A fitted model's guesses

orthorhombic HfAuTlTe3 [Cmcm] | ML-r2SCAN+rVV10 | rigidity modulus: 19.5 GPa